Q: What does ML-r²SCAN+U give for Mn3NiNa3O8 (P-1)?
A: The conduction-band effective mass is 1.7 m₀.

Task: estimate the ML-r²SCAN+U result for MnBiCaO5 (P21/c).
Answer: conduction-band effective mass 4 m₀

Task: estimate the ML-r²SCAN result for Ti2SrO5 (Cmmm).
Answer: conduction-band effective mass 0.9 m₀

Task: estimate the ML-r²SCAN result for Zn3MgS4 (P3m1).
Answer: conduction-band effective mass 0.22 m₀

Q: What does ML-r²SCAN+rVV10 give for Rb7FrH8Se4 (Ibca)?
A: The conduction-band effective mass is 0.6 m₀.

Q: What does ML-r²SCAN+rVV10 give for SrAs2O4 (P42/mcm)?
A: The conduction-band effective mass is 1.2 m₀.

Q: What does ML-r²SCAN give for SrCoS2 (P21/m)?
A: The conduction-band effective mass is 4 m₀.

Q: What does ML-r²SCAN give for HgCsHF6 (Cm)?
A: The conduction-band effective mass is 6 m₀.

Task: estimate the ML-r²SCAN+rVV10 result for TlSc3Y4O12 (P3).
Answer: conduction-band effective mass 0.9 m₀

Q: What does ML-r²SCAN give for GdSiBO5 (P31)?
A: The conduction-band effective mass is 35 m₀.

Task: estimate the ML-r²SCAN result for Cu2CsF5 (P21/c).
Answer: conduction-band effective mass 13 m₀

Q: What does ML-r²SCAN+U give for Mo2NiO7 (C2/c)?
A: The conduction-band effective mass is 2.8 m₀.

Q: What does ML-r²SCAN+rVV10 give for HfSrN2 (P4/nmm)?
A: The conduction-band effective mass is 0.4 m₀.

Task: estimate the ML-r²SCAN result for PdRb2Te3O12 (R-3m).
Answer: conduction-band effective mass 1.3 m₀

Task: estimate the ML-r²SCAN+rVV10 result for Fr4ThS4 (P-31m).
Answer: conduction-band effective mass 0.5 m₀

Task: estimate the ML-r²SCAN+U result for Cs3UF7 (Cm).
Answer: conduction-band effective mass 22 m₀

Q: What does ML-r²SCAN give for CuSnWO6 (P-31c)?
A: The conduction-band effective mass is 3 m₀.

Q: What does ML-r²SCAN give for Tl3As3S10 (P-1)?
A: The conduction-band effective mass is 1.3 m₀.

Q: What does ML-r²SCAN+rVV10 give for Co5Cs5Se12 (P-4)?
A: The conduction-band effective mass is 5 m₀.

Q: What does ML-r²SCAN+U give for Na3FeSiO7Ge (P21/m)?
A: The conduction-band effective mass is 23 m₀.

Task: estimate the ML-r²SCAN+rVV10 result for GeTeH6N (P-1).
Answer: conduction-band effective mass 0.5 m₀

Q: What does ML-r²SCAN+rVV10 give for C11H15Cl5O2 (P-1)?
A: The conduction-band effective mass is 7 m₀.

Q: What does ML-r²SCAN give for Sr3TiTa4O15 (P1)?
A: The conduction-band effective mass is 1.3 m₀.

Q: What does ML-r²SCAN+rVV10 give for C13H14B2O2S (P21)?
A: The conduction-band effective mass is 5 m₀.